Estimates, from a fitted model

For each compound: ML-estimated Poisson's ratio; ML-estimated hardness [gigapascals]; ML-estimated polycrystalline bulk modulus [GPa]; ML-estimated thermal conductivity λ [W/mK]; ML-estimated Debye temperature Θ_D [K]
Co2O3 is 0.28, 16.4, 236, 17.2, 619
O0.1Fe0.9 is 0.30, 5.1, 160, 19.6, 418
CrRhPt (space group Fm-3m) is 0.28, 2.60, 226, 36.3, 380
TaCl0.9405I0.0495 is 0.30, 2.95, 42.5, 2.29, 169
EuCo1.71Ni0.29P2 is 0.23, 6.0, 76, 11.0, 336
Ag0.8Na0.2Cl is 0.40, 0.179, 36.0, 0.447, 163
Ru4Sb7.72Sn4.28Sr0.42 is 0.28, 4.45, 99, 3.18, 263
Ag2O0.91Se0.09 is 0.43, 1.03, 77, 1.14, 148